Surrogate-model predictions

According to estimated r2SCAN+rVV10, the ScAl₃ (100)/MnBi (101̄0) interface has a W_sep of 1.4 J/m^2.

At the estimated r2SCAN+rVV10 level, the YZn (100)/SrO (100) interface (remark: this method failed a lab check: work of separation) shows a W_sep of 1.7 J/m^2.

According to estimated r2SCAN+rVV10, the HfGe₂ (021)/CuAl₂ (110) interface has a W_sep of 1.9 J/m^2.

According to estimated r2SCAN+rVV10, the ZrTe₂ (0001)/NiTe₂ (0001) interface has a W_sep of 0.4 J/m^2.

At the estimated r2SCAN+rVV10 level, the ZrNi₃ (101̄1)/Cu₃Al (001) interface shows a W_sep of 4.1 J/m^2.

According to estimated r2SCAN+rVV10, the YScO₃ (110)/ilmenite-type CaSnO₃ (0001) interface has a W_sep of 1.7 J/m^2.

According to estimated r2SCAN+rVV10, the YPt₃ (100)/TaSi₂ (0001) interface has a W_sep of 4.9 J/m^2.

At the estimated r2SCAN+rVV10 level, the InF₃ (101̄4)/Ba₃SiO₅ (112) interface shows a W_sep of 1.2 J/m^2.

At the estimated r2SCAN+rVV10 level, the TiSi (210)/MgSiN₂ (100) interface (remark: this method failed a lab check: work of separation) shows a W_sep of 1.8 J/m^2.

At the estimated r2SCAN+rVV10 level, the Nb₃Te (100)/TbN (100) interface (remark: this method failed a lab check: work of separation) shows a W_sep of 2.5 J/m^2.

At the estimated r2SCAN+rVV10 level, the Mg₂GeO₄ (110)/MoSe₂ (0001) interface shows a W_sep of 0.4 J/m^2.

According to estimated r2SCAN+rVV10, the Y₅Ge₃ (0001)/cubic GeTe (111) interface (remark: this method failed a lab check: work of separation) has a W_sep of 2.3 J/m^2.

According to estimated r2SCAN+rVV10, Cmcm NiB(111) on P4/mbm V3B2(110) has a W_sep of 5.1 J/m^2.

At the estimated r2SCAN+rVV10 level, the ErNiSb (110)/Si (110) interface shows a W_sep of 2.3 J/m^2.

At the estimated r2SCAN+rVV10 level, the YIr₂ (111)/TiIr₃ (100) interface shows a W_sep of 4.6 J/m^2.

At the estimated r2SCAN+rVV10 level, the Sr₂PdO₃ (001)/BaNb₂O₆ (010) interface shows a W_sep of 0.6 J/m^2.